{"formula": "BaNiCaS3 (barium nickel calcium sulfide)", "sg": "P-1, triclinic", "xc": "ML-r2SCAN", "atomic volume [Å^3/atom]": 24}
{"formula": "KCoO2 (potassium cobalt oxide)", "sg": "R-3m, rhombohedral", "xc": "ML-HSE06", "atomic volume [Å^3/atom]": 11}